Crystal & Space group & System & Theory & Remark & Result \\
\hline
AsCuSe$_{3}$Sr & No. 11 & neutral As vacancy, As-rich conditions & ML-r2SCAN+rVV10 & - & formation energy 0.84 eV \\
PtTe contact to 1L-PbI$_{2}$ & - & - & ML-r2SCAN+rVV10 with HSE06 band edges & this method failed a lab check & n-type barrier height 0.56 eV \\
a-SiO$_{2}$/a-HfO$_{2}$ interface with W–Zr oxide interlayer (cation ratio 75:25) & - & - & ML-r²SCAN & a learned potential made the glass; this method failed a lab check; the HfO2 is largely crystalline & Vth change -0.177 V \\
Ag5TeO4 & C2/m & (31-1) surface & ML-r²SCAN & - & OOH adsorption energy using the regularized-restored SCAN (r²SCAN) functional 3.83 eV \\
Cd$_{4}$SeTe$_{3}$ & No. 215 & Cd vacancy hopping, ion charge: 2, path: the easiest & ML-r2SCAN+rVV10 on a learned potential's paths & - & activation energy for migration 0.87 eV \\
W$_{3}$Al/a-HfO$_{2}$ stack & - & - & ML-r²SCAN & a learned potential made the glass & unrelaxed W$_{ad}$ 2.55 J/m^2 \\
Ge$_{31}$S$_{37}$Se$_{32}$ glass & - & - & ML-r2SCAN with HSE06's shift & a learned potential made the glass; this method failed a lab check & predicted Tauc-plot optical bandgap 1.92 eV \\
zinc indium sulfide (112) surface & No. 82 & from the bulk band edges & ML-r2SCAN+rVV10 & - & ionization potential 6.92 eV \\
Ce$_{3}$O$_{19}$WZr$_{5}$ & No. 63 & - & ML-r2SCAN+rVV10 & - & modulus of elasticity in shear 77 GPa \\
Si$_{0.88}$Sc$_{0.12}$O$_{1.611}$N$_{0.22}$ glass & - & - & an ML model of a learned potential & - & density ρ 2.45 g cm⁻³ \\
hexagonal LaCu$_{2}$(10$\bar{1}$1) on top of hexagonal GaN(11$\bar{2}$0) & - & - & ML-r2SCAN+rVV10 with HSE06 band edges & this method failed a lab check & n-type barrier height 1.18 eV \\
fcc indium & - & Pd at infinite dilution & ML-r²SCAN & - & solution energy relative to the elemental solute -0.55 eV \\